Estimated by a model fitted to DFT

SiS2(010)/TiO2(100) [P4_2/mnm] junction by surrogate r2SCAN+rVV10 => work of separation 0.2 J/m2
Hf(10-10)/LuNiSb(100) junction by surrogate r2SCAN+rVV10 (remark: this method failed a lab check: work of separation) => work of separation 2.7 J/m2